Surrogate-model predictions for known or invented materials (not calculations).

1. BaTe2 [I4/mcm], Ba migration by the interstitial mechanism, charge: 2, path: the easiest: ML-HSE06 on a learned potential's paths migration barrier E$_m$ 0.1 eV